Estimates, from a fitted model

For each compound: ML-estimated band gap [electronvolts]; ML-estimated heat conductivity [W/(m K)]; ML-estimated enthalpy of formation [eV per atom]; ML-estimated α_L [10⁻⁶/K]
Rb2Cd2Fe6HgS13, 1.0, 1.84, -0.72, 14.0
H2Na3Hg, 2.9, 14.2, -0.22, 49.5
Al0.14Ga0.86As, 1.6, 11.7, -0.45, 6.2
Na2Cd3Sn2Se8, 2.0, 0.92, -0.70, 12.2
Ag3As0.9Sb0.1S3, 2.0, 0.302, -0.17, 17.3
AsO1.75Sb0.25, 3.7, 1.80, -1.37, 26.4
Li2IrSe3, 0.8, 1.98, -0.81, 20.1
RbTb5Cd2S10, 2.4, 1.47, -1.94, 10.3
Sn0.2Ba0.8Te, 1.8, 0.85, -1.61, 16.5
Cu11P6O26, 2.8, 3.55, -1.70, 10.6
Bi3TaO7, 2.7, 0.97, -1.85, 8.8
Cs10Zn4Ge4O17, 4.6, 1.24, -1.97, 18.7
Ca3Se3NO8, 4.4, 1.62, -1.91, 18.2
TlSbP2S1.2O4.8, 3.4, 1.47, -1.66, 16.8
Cs3FeI5, 2.7, 0.58, -1.34, 32.1
cubic Cu0.24Zn0.76Cr2Se4 (Fd-3m, cubic), 1.1, 2.31, -0.73, 9.0
AgSmSnO4, 3.0, 2.30, -2.24, 8.3
ZnGa2Cu2S5, 2.4, 3.56, -0.80, 8.6
InAg1.69Li0.06Sb5.75Se11, 0.9, 0.55, -0.28, 18.1
InAg1.75Bi1.15Sb4.6O11, 2.5, 0.95, -1.29, 11.3
CsPdI2Br, 1.4, 0.50, -0.96, 35.1
SrY6CuO11, 2.8, 2.60, -3.51, 9.5
Nb3CoRuBr12F9, 1.6, 1.06, -1.67, 24.8
Na2Dy3B3SO12, 5.6, 1.96, -2.98, 11.2